the cesium rubidium lithium arsenide CsRb₃Li₂As₂ (Pm) was studied in ML-hybrid DFT (HSE06), where its predicted electronic band gap equals 1.1 eV.